| Formula | Symmetry | System | Theory | Remark | Result |
|---|---|---|---|---|---|
| BrZn2Ni5 | Immm | - | ML-r2SCAN meta-GGA | - | rigidity modulus 38.8 GPa |
| Ba3Rh2H12 | P-3m1 | (01-11) surface, from the bulk band edges | ML-r2SCAN meta-GGA | - | valence band maximum below the vacuum level 5.19 eV |
| Ge/In0.125Ga0.875As0.5625P0.4375 on Ge0.9Sn0.1(110) | - | - | ML-HSE06 + SOC | this method failed a lab check | conduction band discontinuity ΔE_c (positive if higher in In0.125Ga0.875As0.5625P0.4375) 0.13 eV |
| Pm-3m Na3OCl(100) on I4/mmm Ba4As2O(101), fit 2 | - | - | ML-r2SCAN+rVV10 | this method failed a lab check | W_sep 0.91 J m⁻² |
| glassy SiAlScON (25.8 at.% Si, 9.3 at.% Al, 2.2 at.% Sc, 50.1 at.% O and 12.5 at.% N) | - | - | ML-r2SCAN meta-GGA | a learned potential made the glass | formation energy E_f -2.56 eV per atom |
| ThNiGe | I41md | - | ML-r2SCAN meta-GGA | - | bulk resistivity at room temperature 87 μΩ cm |
| Ru in Co at 600 K | - | - | ML-r2SCAN meta-GGA | - | Gibbs energy of GB segregation -0.23 eV |
| Ca3Ti2O7 | Cmc21 | F on O's site | ML-HSE06 hybrid DFT | further charges may be stable | E(+/0) - E_VBM 4.05 eV |